Rough figures, taken from calculations and perturbed at random.

Next is crystalline Rh on amorphous HfO2 (remark: a learned potential made the glass), where approximate r²SCAN puts the W_sep (unrelaxed) at 1.84 J m⁻².
The entry for monolayer SnS2 on VTe2 records the approximate r2SCAN+rVV10 Wad (unrelaxed) as 0.09 J m⁻².
Note on the Ag(100)/single-layer TiS3 contact: Wad (unrelaxed) with approximate r2SCAN+rVV10 is about 1.12 J m⁻².
Note on crystalline AgIr on amorphous ZrO2 with 4.5 O/nm² between them (remark: a learned potential made the glass): W_sep (unrelaxed) with approximate r²SCAN is 2.3 J m⁻².
The W_sep (unrelaxed) for a-HfO2 covered by crystalline Nb3HfC4, interfacial oxygen 4.5 nm⁻² (remark: a learned potential made the glass), according to approximate r²SCAN, is 3.37 J m⁻².
[approximate r2SCAN+rVV10] The Wad (unrelaxed) for the Al(100)/single-layer MoTe2 contact is about 0.43 J m⁻².
The approximate r2SCAN+rVV10 prediction for the Wad (unrelaxed) of the HfN(100)/single-layer MoTe2 contact is about 1.70 J m⁻².
The W_sep (unrelaxed) obtained with approximate r²SCAN for a-ZrO2 covered by crystalline Ti3V, interfacial oxygen 7 nm⁻² (remark: a learned potential made the glass) is 3.62 J m⁻².
